Estimates, from a fitted model

Each compound, then its ML-estimated work function [eV]
ZnNiSF = 5.23
Cd2Ni3P3S11 = 5.35
ytterbium praseodymium boride Yb0.8Pr0.2B5.87 = 3.26
Ce5Si3 = 2.62
Nb3Pt4 = 4.72
Ba0.9Ca0.1 = 2.53
calcium telluride CaTe6 = 4.86
neodymium calcium boride Nd0.29Ca0.71B6 = 2.67
Na3YbCo2 intermetallic = 2.69
InO2 = 5.20
Sr7INF4 = 2.60
lutetium carbide Lu2C = 3.15
magnesium tin selenide Mg2SnSe4 = 5.12
MoC6 = 5.02
Cs0.8K0.2CuTeF = 3.36
aluminum indium selenide Al2In2Se3 = 4.52
Dy2Sn2Mg intermetallic = 3.81
CaGa6 intermetallic = 3.97
MgAgSeF = 5.14
Sr13Nd6H8N12 = 2.30
gadolinium oxide GdO6 = 5.27
Yb3TiCd3 intermetallic = 3.18
CuCNO = 5.28
Mg2GeN2 = 3.92